Calculated results with some random noise added

According to approximate HSE06, C at the O position complexed with Zr at the Hf position (C_O–Zr_Hf) in monoclinic HfO2 [P21/c] has a binding energy (positive if they attract) (C_O(+3) + Zr_Hf(0) → C_O–Zr_Hf(+3)) of -0.68 eV.

At the approximate HSE06 level, C at the O position complexed with C at the O position (C_O–C_O) in monoclinic ZrO2 (remark: a level of C_O–C_O may be missing) shows a binding energy (positive if they attract) (C_O(+1) + C_O(+3) → C_O–C_O(+4)) of 4.12 eV.